{"formula": "ReSnTa", "sg": "Pnma, No. 62", "case": "Re_Ta–Ta_Re double antisite, charge: 0", "xc": "ML-r²SCAN", "energy required to interchange two atoms on nearby lattice sites [eV]": 1.33}
{"formula": "Al0.3125Ga0.6875P/Al0.1875Ga0.8125As0.75P0.25 on GaP(001)", "xc": "ML-HSE06 + SOC", "remark": "this method failed a lab check", "Ec(Al0.1875Ga0.8125As0.75P0.25) - Ec(Al0.3125Ga0.6875P) [eV]": 0.10}
{"formula": "tetragonal TaP(103) deposited on tetragonal BaWO4(112), coincidence cell 4", "xc": "ML-r²SCAN+rVV10 with HSE06 band edges", "remark": "this method failed a lab check", "n-type SBH [eV]": 2.02}
{"formula": "trigonal MgBr2(0001) deposited on rhombohedral RbPrSe2(0001)", "xc": "ML-r²SCAN+rVV10 with HSE06 band edges", "remark": "4f levels left out", "Ev(MgBr2) - Ev(RbPrSe2) [eV]": -5.38}